Machine-learning estimates, not calculations

P63/mmc Ti2GaC(0001) on P-3m1 Hf2N2S(0001) / ML-r2SCAN+rVV10 (remark: this method failed a lab check: work of separation) / work of separation per unit area 3.51 J m-2
TbN(100) [Fm-3m] with a Pa(110) [I4/mmm] overlayer / ML-r2SCAN+rVV10 (remark: this method failed a lab check: work of separation) / work of separation per unit area 3.02 J m-2
AgInSe2(101) [I-42d] with a BiAlO3(11-20) [R3c] overlayer / ML-r2SCAN+rVV10 / work of separation per unit area 0.86 J m-2
BaAgP(0001) [P63/mmc] with a CdTe(111)B [F-43m] overlayer / ML-r2SCAN+rVV10 / work of separation per unit area 1.06 J m-2
La2TiO5(100) [Pnma] with a Hf5Si3(10-10) [P63/mcm] overlayer / ML-r2SCAN+rVV10 (remark: this method failed a lab check: work of separation) / work of separation per unit area 2.14 J m-2
Zr3Te(110) [I-4] with a NdCd(100) [Pm-3m] overlayer / ML-r2SCAN+rVV10 / work of separation per unit area 2.8 J m-2
Pt3Sn(111)/C(001) (diamond type) / ML-r2SCAN+rVV10 (remark: this method failed its lab check) / interface separation energy 3.09 J m-2
LaRu2(111) [Fd-3m] with a MoC(10-10) [P-6m2] overlayer / ML-r2SCAN+rVV10 / work of separation per unit area 3.7 J m-2